Estimates, from a fitted model

# ML-estimated shear modulus G [gigapascals]; ML-estimated Young's modulus [GPa]
K0.2Na0.8B5.67 | 86 210
Na0.95Li0.05I | 8.7 21
Fe2.925Pb0.081Mg0.069Al1.9Si1.8Ge1.2O12 | 84 210
AgCoNbO4 | 39.3 110
In2MoP4 | 32.0 80
Cd2P4SiSn | 35.3 90
OBr2 [Pnnm] | 6.6 17
GaN2Ti3 | 118 290
AgAlGe3O8 [P-1] | 38.2 100
BiCl4Cs | 6.8 17
Gd4Si3 | 43.1 110
BrEuF | 23.0 59
Ca0.6Ni13.4As7 [P-6] | 50 140
Cu2MnSi | 48.0 130
AgBaF3 | 17.7 46
Ba2Br2O4Sr3 | 26.7 69
W0.25Mo0.75 | 137 350
Ca3Ga2Si5O16 | 66 170
GeNi2 | 49.1 130
AuB | 50 130
PSi6 | 63 150
C2Ni | 101 260
Er2Pt5 | 80 210
In2ZnAl2O7 [I4/mmm] | 78 210